Surrogate-model predictions

compound & system & functional & remark & result \\
\hline
quartz-type GeO2 & nearest-neighbor pair of substitutional Si on the Ge sublattice and Fe on the Ge site & ML-estimated HSE06 & - & binding energy (positive if they attract) (between neutral defects) 0.13 eV \\
rock-salt MgO & vacant Mg site next to C substituting for O & surrogate HSE06 & shallow levels aren't counted & thermodynamic +5/+4 level above the valence band 0.33 eV \\